Values estimated by a neural network for known or invented materials (not calculations):

At the ML-r²SCAN level, orthorhombic Ga₃Ru₃Mg₂ in Pmmm shows a mean imaginary part of the interband dielectric function from 800 to 2500 nm of 26.1. At the ML-LDA level, tetragonal AuPo₂Al₃ in P4/nmm shows a modulus of elasticity of 43.2 GPa. According to ML-r²SCAN + spin-orbit coupling, rhombohedral Al₂Hg₃Te₆ in R3 has a SOC-induced conduction-band spin splitting of 0.3 meV. According to ML-r²SCAN, orthorhombic Bi₂CO in Pna2₁ (300 K) has a percentage contribution of tunneling to thermal conductivity of 7.5. According to ML-r²SCAN, monoclinic IrScO₄ in P2₁/c (300 K) has a percentage contribution of tunneling to thermal conductivity of 1.6. According to ML-r²SCAN, Ca2NbWN5 in Cmc21 (at 300 K) has a C_v-weighted anharmonic phonon linewidth as % of frequency of 2.30. At the ML-r²SCAN level, orthorhombic Pt₆Ni₅Ti in Cmmm shows a ρ·λ of 10.3 ×10⁻¹⁶ Ω m². At the ML-r²SCAN+rVV10 level, KFrBrH in P4mm shows an energy separation to the next conduction band of 1.00 eV.